Machine-learning estimates, not calculations

ML-estimated r²SCAN+rVV10 run on Pnma PtSi(011) on P63/mmc Tm(10-10) finished: W_sep = 4 J m⁻²
ML-estimated r²SCAN+rVV10 run on corundum-structured In₂O₃(01−12)–K(110) interface (remark: this method failed a lab check: a work of adhesion's change between two substrates) finished: W_sep = 1 J m⁻²
ML-estimated r²SCAN+rVV10 run on Cmcm TaB(010) on Fm-3m ScAs(100) finished: W_sep = 2.9 J m⁻²
ML-estimated r²SCAN+rVV10 run on P-3m1 Cs2PtC2(10-10) on P41212 SiO2(101) finished: W_sep = 1 J m⁻²
ML-estimated r²SCAN+rVV10 run on P4/mmm TiAl(001) deposited on C2/m TiO(001) finished: W_sep = 3 J m⁻²
ML-estimated r²SCAN+rVV10 run on P-62m TaN(10-11) deposited on Fd-3m Si(100) (remark: this method failed a lab check: work of separation) finished: W_sep = 2.5 J m⁻²
ML-estimated r²SCAN+rVV10 run on Pm-3m YAg(110) on P4/nmm LaOF(100) (remark: this method failed a lab check: work of separation) finished: W_sep = 1.2 J m⁻²
ML-estimated r²SCAN+rVV10 run on Fm-3m YSe(100) deposited on P4/mbm Hf₃Ge₂(100) finished: W_sep = 1.5 J m⁻²
ML-estimated r²SCAN+rVV10 run on P63/mmc Ru(0001) on Fm-3m BaO(100) (remark: this method failed a lab check: work of separation) finished: W_sep = 0.9 J m⁻²
ML-estimated r²SCAN+rVV10 run on I-4 Ti₃Ge(101) deposited on Cmcm Zr₃AlN(001) finished: W_sep = 3.6 J m⁻²
ML-estimated r²SCAN+rVV10 run on Pm-3m VTc(110) deposited on Cmc2₁ Ag₅SbS₄(110) (remark: this method failed a lab check: work of separation) finished: W_sep = 2.6 J m⁻²
ML-estimated r²SCAN+rVV10 run on Pmmn Cu₃Sn(100) deposited on Fd-3m ZnAl₂O₄(111) (remark: this method failed a lab check: work of separation) finished: W_sep = 2.1 J m⁻²
ML-estimated r²SCAN+rVV10 run on P6₃/mmc Tc(10-10) deposited on P4/mbm Ta₃B₂(111) finished: W_sep = 6 J m⁻²
ML-estimated r²SCAN+rVV10 run on K(110) on ZrC(001) (rock salt structure) (remark: this method has passed no lab check, and failed one on pairs that react) finished: W_sep = 0.6 J m⁻²
ML-estimated r²SCAN+rVV10 run on Im-3m Ta(110) deposited on R-3c NdAlO₃(11-20) (remark: this method failed a lab check: work of separation) finished: W_sep = 2.3 J m⁻²
ML-estimated r²SCAN+rVV10 run on Fm-3m Cu(110) deposited on I4/mmm Sm₂O₂Te(101) (remark: this method failed a lab check: work of separation) finished: W_sep = 1.2 J m⁻²
ML-estimated r²SCAN+rVV10 run on Cmcm ZrTe₅(010) deposited on I4/mcm TlInSe₂(100) (remark: this method failed a lab check: work of separation) finished: W_sep = 0.2 J m⁻²
ML-estimated r²SCAN+rVV10 run on Fd-3m SrPd₂(100) deposited on P6₃/mmc Nb₂GaC(0001) finished: W_sep = 3.5 J m⁻²
ML-estimated r²SCAN+rVV10 run on P-6m2 WC(10-10) deposited on Fm-3m NaI(110) (remark: this method failed a lab check: work of separation) finished: W_sep = 0.4 J m⁻²
ML-estimated r²SCAN+rVV10 run on Pnnm NiSb2(101) on Fm-3m KBr(100) (remark: this method failed a lab check: work of separation) finished: W_sep = 0.3 J m⁻²
ML-estimated r²SCAN+rVV10 run on Nb₂O₅(111)–Au(001) interface (remark: this method failed a lab check: a work of adhesion's change between two substrates) finished: W_sep = 0.6 J m⁻²
ML-estimated r²SCAN+rVV10 run on P-3m1 SiTe₂(0001) deposited on F-43m BAs(111)A (remark: this method failed a lab check: work of separation) finished: W_sep = 1.2 J m⁻²
ML-estimated r²SCAN+rVV10 run on P6/mmm YGa₂(10-11) deposited on P4/nmm BiOBr(001) (remark: this method failed a lab check: work of separation) finished: W_sep = 0.5 J m⁻²
ML-estimated r²SCAN+rVV10 run on P6₃/mmc Ru(10-10) deposited on I4/mmm Bi₂O₂Te(103) (remark: this method failed a lab check: work of separation) finished: W_sep = 2.2 J m⁻²